Estimates, from a fitted model

For each compound: ML-estimated low-frequency dielectric constant; ML-estimated characteristic Debye temperature [K]; ML-estimated hardness [GPa]; ML-estimated fundamental band gap [electronvolts]; ML-estimated shear modulus μ [GPa]
Sr$_{2}$CdHf$_{2}$O$_{7}$ | 25 418 8.3 4.87 74
C12H4Br2F2O2N4 | 3.6 218 2.09 2.74 5.5
YbWO4I [P-1] | 13 238 5.9 2.98 30
Ba2.82Sr0.18CaNb2O9 [P-3m1] | 44 438 8.3 3.75 75
Sm$_{0.4}$Gd$_{0.6}$ScO$_{3}$ | 25 508 8.9 5.62 90
Sb$_{0.9}$Bi$_{0.1}$S$_{2}$ | 72 211 1.18 1.53 17
Ba$_{2}$InTa$_{0.37}$Nb$_{0.63}$Mo$_{0.02}$O$_{6.06}$ | 31 440 9.0 3.64 80
NiCS$_{3}$ | 9 307 2.90 1.69 24
BaZrTe3 [Pnma] | 35 182 1.73 0.37 21
Ca$_{2}$Yb$_{4}$ZrO$_{10}$ | 21 434 9.0 4.42 70
Rb4H8V6CuO22 | 7.9 302 3.24 2.28 16
YbNO$_{4}$ | 9 340 3.26 4.12 32
Sm2CO5 | 15 405 5.8 5.34 53
Sr3Ta3Nb2N5O8 | 55 432 9.9 2.12 90
GaVO4 | 11 514 8.2 3.03 54
Sn0.98Ir0.02O2 | 13 548 12.3 3.72 100
Tb$_{2}$FeSbO$_{7}$ | 19 472 11.1 2.26 80
GeO | 14 380 3.52 1.97 33
Ca$_{0.59}$Sr$_{0.41}$MnO$_{3}$ | 37 584 10.3 1.47 100
Ca$_{3}$S$_{4}$ | 11 372 2.84 2.73 29
MoBr | 11 158 1.45 1.68 13
cubic Zn$_{1.24}$Ba$_{0.76}$InNbLa$_{0.036}$O$_{6.054}$ [Fm$\bar{3}$m] | 28 435 8.8 3.47 70
Bi$_{0.16}$Nd$_{0.84}$VO$_{4}$ | 16 370 5.4 3.07 41
Cu$_{2}$SnO$_{4}$ | 12 418 6.7 1.96 55
Ba$_{8}$Sm$_{3}$Nb$_{3}$O$_{20}$ | 35 355 5.9 3.90 54
CsTeClO$_{6}$ | 8.0 203 1.74 4.26 12
Sr$_{2}$CdGe$_{2}$S$_{7}$ | 10 265 2.60 3.06 20
Y3Zr3Ti2P3O22 | 14 526 8.2 3.93 63
B$_{2}$Ge$_{2}$O$_{7}$ | 6.0 547 9.3 5.66 52
Si2SrGe2O7 [P-421m] | 9 393 6.3 4.52 34
SmYbTe3 | 20 170 1.76 0.70 22
tetragonal CdSiAs$_{0.1}$P$_{1.9}$ [I$\bar{4}$2d] | 12 355 9.0 2.18 40